Estimates, from a fitted model

compound | ML-estimated band-gap energy [eV]
CeTl$_{2}$P$_{2}$S$_{5.53}$Te$_{1.47}$ = 2.00
Sn$_{0.96}$In$_{0.04}$S$_{2}$ (No. 164) = 2.14
RbSmGeS$_{4}$ = 3.14
SrSn(AsS$_{4}$)$_{2}$ = 2.15
Zn$_{0.04}$Cd$_{0.96}$S = 2.46
Na$_{2}$MnSnTeO$_{8}$ = 2.11
MnBa$_{2}$O$_{4}$ = 1.39
Ba2Zn3Sn2Eu2S11 = 2.31
In$_{0.8}$Ga$_{0.2}$Sb (No. 216) = 0.24
Sr$_{0.02}$Cd$_{0.98}$Te = 1.56
Tb(NaTe)$_{3}$ = 1.97
Ag2CoGdS4 = 1.53
Na$_{2.85}$Li$_{0.15}$RhF$_{6}$ (No. 225) = 3.27
Mg$_{2}$Ge$_{0.81}$Si$_{0.19}$ = 0.70
NaCd$_{4}$Ta$_{3}$O$_{12}$ = 4.00
Rb2AgAsS4 = 2.16
Al$_{0.0495}$Co$_{0.98}$Ag$_{2.05}$Sn$_{0.9405}$Se$_{4}$ = 1.07
CsSb(WO$_{4}$)$_{2}$ = 3.45
SiBeIn2As4 = 1.38
K$_{3}$TaTe$_{4}$ = 1.87
ZrFeHgI$_{2}$Cl$_{6}$ = 2.21
Ag$_{0.75}$Li$_{0.25}$InTeSe = 1.17
Al0.64In0.13Ga0.2231Au0.0069N = 3.86
SrLa$_{2}$Zr$_{3}$O$_{10}$ (No. 21) = 5.00
Co$_{1.5}$Cu$_{0.5}$V$_{2}$O$_{7}$ = 1.91
ZrSe1.94S0.06 = 1.13
La$_{2}$GaCuSe$_{5}$ = 1.56
V0.1365Cr0.7735O2 = 1.02
Ni$_{2}$SbH$_{4}$S$_{3}$ON = 1.78
ZnTeGaSb = 1.29
Cu$_{2}$La$_{2}$GeSe$_{6}$ = 1.60
In0.83Au0.17N = 1.03